Estimated by a model fitted to DFT

the ZnPtF6 (01-12) (R-3)/KTaO3 (110) (Pm-3m) interface was studied in estimated r2SCAN+rVV10, where its work of separation W_sep equals 1.52 J/m2.